Within ML-r²SCAN with HSE06 band edges, Zn on Ca's site in Ca3WO6 in R-3 (in the growth that favours it most) (remark: further charges may be stable) is found to have an E_form (E_F at midgap) of 0.8 eV.
A Cr substitutional on Sb (Cr_Sb) in Bi₃SbO₇ in P1̄ (Δμ at the growth limit of lowest defect ΔH_f) was studied in ML-r²SCAN with HSE06 band edges (remark: further charges may be stable), where its E_form (E_F at midgap) equals 0.7 eV.
Within ML-r²SCAN+rVV10 with HSE06 band edges, a Se vacancy (V_Se) in KGdZnSe₃ in Cmcm (Δμ at the growth limit of lowest defect ΔH_f) (remark: further charges may be stable) is found to have an E_form (E_F at midgap) of 1.8 eV.
A Si substitutional on Ga (Si_Ga) in In₂Ga₂₁BO₃₆ in P1̄ (Δμ at the growth limit of lowest defect ΔH_f) was studied in ML-r²SCAN with HSE06 band edges (remark: further charges may be stable), where its E_form (E_F at midgap) equals -0.9 eV.
An O substitutional on Sb (O_Sb) in half-Heusler TmPtSb (Δμ at the growth limit of lowest defect ΔH_f) was studied in ML-r²SCAN with HSE06 band edges (remark: further charges may be stable), where its E_form (E_F at midgap) equals 4.3 eV.
Within an ML model of the study of a defect (r²SCAN+rVV10, against HSE06's band edges), a F substitutional on S (F_S) in Rb₆HgS₄ in P6₃mc (remark: further charges may be stable) is found to have a mid-gap defect formation energy in the most favourable chemical-potential limit of 0.9 eV.
Within ML-r²SCAN with HSE06 band edges, a Cu substitutional on La (Cu_La) in La₂Ag₂O₂TeSe in P4mm (Δμ at the growth limit of lowest defect ΔH_f) (remark: further charges may be stable) is found to have an E_form (E_F at midgap) of 1.2 eV.
A F substitutional on S (F_S) in ordered Hg₀.₂₅Zn₀.₇₅S in I4̄2m was studied in an ML model of the study of a defect (r²SCAN+rVV10, against HSE06's band edges, with one trapped carrier's self-interaction removed) (remark: further charges may be stable), where its mid-gap defect formation energy in the most favourable chemical-potential limit equals 1.0 eV.